{"formula": "LuSi/β-Ga2O3(100) contact", "xc": "ML-r2SCAN with HSE06 band edges", "remark": "this method failed a lab check", "n-type SBH [eV]": 0.01}